# Machine-learning estimates for known or invented materials (not calculations)

We ran ML-r2SCAN+rVV10 on rhombohedral LaKSe2 (space group R-3m) (absolute temperature 300 K) and found that its lattice part of the thermal conductivity along c is 2.16 W/m·K. We ran ML-r²SCAN on Hf3Co2Cu2Bi4 (space group P-4m2) (at 300 K) and found that its lattice part of the thermal conductivity along c is 4.6 W/m·K. We ran ML-r²SCAN on rhombohedral TlKO2 (space group R-3m) (absolute temperature 300 K) and found that its lattice part of the thermal conductivity along c is 3.40 W/m·K. When rhombohedral ZrLa2SrO6 (space group R3) (absolute temperature 300 K) is calculated with ML-r²SCAN, the lattice part of the thermal conductivity along c is 4.0 W/m·K.